germanium carbide (GeC) (space group P3m1) / ML-r2SCAN meta-GGA / average phonon frequency ⟨ω⟩: 477 cm^-1
intermetallic YSn₄ (space group Cmcm) / ML-r2SCAN meta-GGA / average phonon frequency ⟨ω⟩: 95 cm^-1
lithium praseodymium sulfide (Li₃PrS₃) (space group R3̄) / ML-r2SCAN+rVV10 / average phonon frequency ⟨ω⟩: 242 cm^-1
Ba₃AsN₃ (space group P6₃/m) / ML-r2SCAN meta-GGA / average phonon frequency ⟨ω⟩: 224 cm^-1